Estimates, from a fitted model

ML-estimated enthalpy of formation from the elements [eV/atom]
Pr5Ga4 -0.62
GdTi2O6 -3.45
NaH2NO3 -0.90
RbClO2F2 -1.09
Ta4Sb3 -0.23
ErH6C3O9 -1.52
Gd3Ga2Ir3 -0.78
PbMoS4 -0.49
Gd2TeS6 -1.33
Ce3N4 -1.65
Mn0.65Si1.01Ge0.06Bi1.99Te5 -0.24
RbYH4 -0.49
PrMn2O2(PO4) -2.82
Ba1.85Pr0.15Cd (No. 139) -0.25
InAu -0.25
Ir3Mn5 -0.30